Approximate values from a learned model for known or invented materials:

- C16H13FO2 [P21]: ML-DFT-HSE06 estimated E_g^dir 3.8 eV
- NiO6TeTi [R3]: ML-r2SCAN+U estimated E_g^dir 2.9 eV